Short answer: ML-estimated fundamental gap of PbTl₄Br₆ is 3.4 electron-volts. Short answer: ML-estimated fundamental gap of Ni3NaSn2O6 is 2.1 electron-volts. Short answer: ML-estimated fundamental gap of CdRbBO₃ is 3.8 electron-volts.